Source of all values: a machine-learned model estimating the named method's output, not calculations or measurements. Some random noise has been added.

Based on ML-estimated r²SCAN, the segregation energy (dopant energy at the best interface site minus that inside the semiconductor) for the vanadium interstitial at the buried interface of NiGe-covered Ge(111) (remark: an idealized interface) is estimated at -2.5 eV.
The short answer is that the ML-estimated HSE binding energy of the complex (energy released on pairing) for neutral pair from neutral constituents for the Co–vacancy complex (Co_Ga–v_Ga) in gallium nitride is about 1.29 eV.
The ML-estimated r²SCAN value of the relaxed adhesion energy (work per area to split the interface, minimized over which surface keeps the impurity) for the Ta(110)/Al2O3(100) (β-gallia type) boundary decorated with an amount of chlorine equivalent to 0.56 ML (remark: not checked against measurements) is 0.11 J m⁻².
Next is the SrSi (relaxed from COD 1538529)/Ge(001) interface with boron on the Ge sublattice (remark: an idealized interface), where ML-estimated r²SCAN puts the segregation energy per dopant atom at about 0.1 eV.
The ML-estimated r2SCAN+rVV10 value of the work of separation after relaxation for a film of Mo(110) on HfO2(101) (tetragonal zirconia type) with an amount of zirconium equivalent to 0.89 ML at the interface (remark: this method failed a lab check: a work of adhesion's change between two substrates) is 2.2 J m⁻².
ML-estimated r²SCAN bulk-to-interface transfer energy (dopant energy at the best interface site minus that in the semiconductor) for antimony substituting for Si at an interface site in the NbGe2/SiGe(110) stack (remark: an idealized interface): -1.2 eV.
We report the ML-estimated HSE binding energy of the complex (energy cost of separating the pair) for neutral pair from neutral constituents for the oxygen–barium complex (O_N–Ba_Ga) in wurtzite gallium nitride as about 3.7 eV.
The predicted work of separation for Fe(110) on Pt-terminated delafossite-structured PtCoO2(0001) with hydrogen at a dose of 8.8e14 cm^-2 between them (remark: not checked against measurements), using ML-estimated r²SCAN, is about 3.46 J m⁻².
Entry for a W_i-Ca_Ge pair in zincblende Si0.5Ge0.5 (chemically ordered alloy): ML-estimated HSE binding energy for neutral pair from neutral constituents (positive = bound) = 2.2 eV.
For reference, the ML-estimated HSE binding energy of the complex (neutral pair from neutral constituents, energy cost of separating the pair) for Br on Te's site next to C on Te's site in ZnTe (F-43m) is 2.06 eV.
Going by ML-estimated r²SCAN, the interface segregation energy (referenced to the dopant inside the semiconductor, negative if the best interface site attracts it) for antimony on the Si sublattice located at the Si(110)/Ti (hcp) boundary (remark: an idealized interface) should be -1.48 eV.
Within the ML-estimated HSE approximation, the binding energy of the complex for neutral pair from neutral constituents (> 0 is attractive) for Pd on Ga's site next to interstitial H in zinc-blende GaSb (F-43m) takes the value 1.5 eV.
We consider the Cr_i–V_O complex in rutile stannic oxide (P42/mnm, No. 136), for which the ML-estimated HSE E_bind for neutral defects (positive if bound) is about 1.38 eV.
The table lists the ML-estimated HSE Eb for neutral defects (isolated defects minus complex) for the P–P complex (P(C)–P(C)) in carbon (Fd-3m, No. 227) as about 0.8 eV.
Going by ML-estimated HSE, the binding energy of the complex (neutral pair from neutral constituents, positive if bound) for interstitial zirconium complexed with interstitial palladium in diamond cubic Si (Fd-3m, No. 227) should be 1.0 eV.
Checked the ML-estimated HSE binding energy of the complex (neutral pair from neutral constituents, positive if bound) for the Ni-Sr pair (Ni_Ge–Sr_Ge) in zinc blende SiGe (F-43m, atomically ordered alloy) and got about 1.2 eV.
The table lists the ML-estimated HSE E$_{bind}$ for neutral defects (positive if bound) for a P$_{\mathrm{O}}$-V$_{\mathrm{O}}$ pair in rhombohedral LAO as 4.2 eV.
Q: What is the ML-estimated r²SCAN interface segregation energy (lowest-energy interface site minus semiconductor bulk site) for interstitial cobalt at the interface between LaPd3 and Si(001) (remark: an idealized interface)? A: -1.6 eV.
